SrIn2Se2S2 (Fddd) was studied in ML-hybrid DFT (HSE06), where its predicted least direct gap equals 2.92 eV.
Within ML-r²SCAN+rVV10 and r²SCAN, C9H7IN2O (P-1) is found to have a strongest infrared line's intensity of 1512 km/mol.
ZrRu4B (P6/mmm) was studied in ML-DFT (r2SCAN), where its size of the spin polarisation at Fermi level equals 4.4 %.
Within ML-r²SCAN+rVV10, the Zr2InN(0001) [P63/mmc]/SnSe2(0001) [P-3m1] interface is found to have a shortest distance across of 2.56 Å.